Neural-network predictions for possibly hypothetical materials.

We ran ML-DD-r²SCANH with spin-orbit coupling on Rb₅Na₆AgP₄ in Cc and found that its estimated band gap is 1.7 eV.
When Cs₃VO₂S₂ in Imm2 is calculated with ML-r²SCAN and r²SCAN+rVV10, the high-frequency dielectric constant is 3.3.